monoclinic BeCdO₆Pt₂ (P2₁/m) by ML-r2SCAN -> zero point energy 78 meV/atom
orthorhombic As₃FLa₄ (Cmmm) by ML-r2SCAN+rVV10 -> net magnetic moment 0.000 μB/atom
tetragonal Bi₆Ni₈Sb₁₀ScY₇ (P4̄m2) by ML-r2SCAN -> cohesive energy with spin-orbit coupling 3.98 eV/atom
orthorhombic BaGeZn (Pnma) by ML-r2SCAN -> elastic constant (C33) 68 GPa
orthorhombic Br₈Pd₃Sn (Amm2) by ML-r2SCAN -> r2SCAN gap without the coupling 0.74 eV
cubic LaPb₃ (Pm3̄m) by ML-r2SCAN -> plasmonic quality −ε1/ε2 at 633 nm 0.77
(100)-oriented orthorhombic BaO₅Y₂Zn surface (Pnma) by ML-r2SCAN -> predicted gap at face 2.98 eV
Y2CoSi4 (Amm2) by ML-r2SCAN -> states at the Fermi level 0.442 per eV per atom
a-Zr-Si-Y-Ti (30 at.% Si, 25 at.% Y and 15 at.% Ti, balance Zr) by ML-r2SCAN (remark: a learned potential made the glass) -> mean bond length 3.105 Å
rhombohedral CeH₃O₆S₃ (R3m) by ML-r2SCAN+U shifted to the HSE06 gap -> refractive index at 589 nm (across c) 1.71
trigonal Cl₆NpRb (P3̄1c) by ML-r2SCAN+U -> distance to the next conduction band of its spin 0.01 eV
cubic CoMoTa₂ (Fm3̄m) by ML-r2SCAN -> interband ε2 (5 eV) 15.0